These notes report only estimates from a machine-learned model of what the named methods would give, not calculations or measurements. Some random noise has been added.

Q: What is the estimated HSE06 pairing energy for neutral defects (isolated defects minus complex) for a nearest-neighbor Cr_i–Ru_Ge pair in zinc-blende SiGe (an ordered alloy)? A: 1.63 eV.
Result for the B_i defect at the interface between zinc and silicon(111) (remark: an idealized interface), estimated r2SCAN level, bulk-to-interface transfer energy (dopant energy at the best interface site minus that in the semiconductor): -2.06 eV.
For the vacancy–Ba complex (V_Cu–Ba_Cu) in cuprite (Cu2O), we find the estimated HSE06 binding energy (positive if they attract) (between neutral defects) to be 2.8 eV.
Density functional theory with estimated r2SCAN puts the relaxed separation energy per unit area for the nickel monoaluminide (110)/vanadium monoboride (101) (CrB type) interface after the addition of 1.0e15 boron atoms per square centimetre (remark: not checked against measurements) at about 2.8 J m-2.
The predicted neutral-pair binding energy (positive when the pair is more stable than its separate neutral parts) for the Sb_Mo substitutional defect paired with the nickel-on-Te substitution at nearest-neighbour distance in molybdenum ditelluride monolayer, using estimated HSE06, is 2.17 eV.
With the estimated r2SCAN functional, the relaxed separation energy per unit area for tantalum disilicide (10-11) (C40 type) covered first with 13.5 fluorine atoms per square nanometre and then with cerium(001) (remark: not checked against measurements) works out to 1.6 J m-2.
Note that the estimated r2SCAN segregation energy per dopant atom for an interface between lanthanum (fcc) and SiGe(001) containing a substitutional selenium atom (remark: an idealized interface) is -3.9 eV.
Modelling an interface holding nitrogen at 9.1 atoms per nm² between iridium(111) and Ru-terminated ruthenium monosilicide (111) (caesium chloride type) (remark: this method has passed no lab check, and failed one on pairs that react) with estimated r²SCAN+rVV10, one finds that the relaxed separation work (lower of the values for leaving the impurity on the film or on the substrate) is 2.8 J m-2.
The estimated HSE06 functional places the binding energy of the complex (positive if bound) for neutral pair from neutral constituents for Bi on Ge's site next to interstitial Au in zinc-blende SiGe (F-43m, an ordered alloy) at 1.0 eV.
In estimated HSE06, the binding energy (positive if they attract) (between neutral defects) associated with the aluminum-scandium pair (Al_Si–Sc_Ge) in zinc-blende Si0.5Ge0.5 (F-43m, an ordered alloy) is about 1.0 eV.
The estimated HSE06 value of the binding energy Eb (positive means attraction) for neutral defects for a vacancy of In next to Hf on In's site in zinc-blende InP (F-43m) is about 1.1 eV.
Within the estimated r2SCAN approximation, the relaxed adhesion energy (work per area to split the interface, minimized over which surface keeps the impurity) for the nickel(111)-on-Pt-terminated PtCoO2(0001) (delafossite type) interface carrying 14.6 carbon atoms per square nanometre (remark: not checked against measurements) takes the value 4.54 J m-2.
Evaluating the total binding energy for a complex of one vacancy and three In and one B on adjoining lattice sites in diamond-cubic Ge (Fd-3m) (remark: all defects neutral) with estimated HSE06 gives 3.20 eV.
Going by estimated HSE06, the incremental interstitial binding energy for fluorine at an interstitial site held at a vacant site bordered by four Sn in substitutional positions in diamond-cubic Ge (Fd-3m, No. 227) (remark: all defects neutral) should be 1.5 eV.
According to estimated r2SCAN, the interfacial dopant segregation energy for substitutional beryllium at the interface of Yb3Ge5 on germanium(111) (remark: an idealized interface) equals about -0.22 eV.
